Surrogate-model predictions

## PdHg(101) with a Cs(111) overlayer
estimated r²SCAN+rVV10 results
separation work: 1.03 J m⁻²

## Si(100) with a CoSn2(100) overlayer
estimated r²SCAN+rVV10 results
remark: this method failed a lab check: work of separation
separation work: 1.78 J m⁻²

## P213 PtAl(110) on I4/mmm Ca4Sb2O(001)
estimated r²SCAN+rVV10 results
remark: this method failed a lab check: work of separation
separation work: 1.6 J m⁻²

## interface between Fe(110) and Sr-terminated SrZrO3(101) (orthorhombic perovskite structure)
estimated r²SCAN+rVV10 results
remark: this method failed a lab check: a work of adhesion's change between two substrates
ideal work of separation (W_sep): 1.14 J m⁻²

## TlAlF4(001) with a cubic C(110) overlayer
estimated r²SCAN+rVV10 results
separation work: 0.36 J m⁻²

## hexagonal C(0001) with a Ni3Sn4(001) overlayer
estimated r²SCAN+rVV10 results
separation work: 0.39 J m⁻²

## LaYO3(001) with an In(110) overlayer
estimated r²SCAN+rVV10 results
remark: this method failed a lab check: work of separation
separation work: 0.84 J m⁻²

## cubic HfO2(110) with a CaPtO3(010) overlayer
estimated r²SCAN+rVV10 results
separation work: 1.4 J m⁻²

## TiPtSn(110) with a Mo3B2(201) overlayer
estimated r²SCAN+rVV10 results
remark: this method failed a lab check: work of separation
separation work: 3.84 J m⁻²

## Fm-3m Pb(110) on P-6m2 WC(10-10)
estimated r²SCAN+rVV10 results
separation work: 1.62 J m⁻²

## Pm-3m RbCaF3(100) on Cmce Ba2PdF6(100)
estimated r²SCAN+rVV10 results
separation work: 0.89 J m⁻²

## PtCoO2(01-12) with a NbAs(001) overlayer
estimated r²SCAN+rVV10 results
separation work: 4.03 J m⁻²

## AgGaSe2(110) with a SrZn2As2(10-11) overlayer
estimated r²SCAN+rVV10 results
separation work: 0.48 J m⁻²

## InTe(111) with a MgPd(110) overlayer
estimated r²SCAN+rVV10 results
separation work: 1.42 J m⁻²

## Ni2Si(101) with a hexagonal C(0001) overlayer
estimated r²SCAN+rVV10 results
separation work: 0.56 J m⁻²

## I4/mmm NbGa3(112) on Pcca BiGaO3(001)
estimated r²SCAN+rVV10 results
remark: this method failed a lab check: work of separation
separation work: 1.35 J m⁻²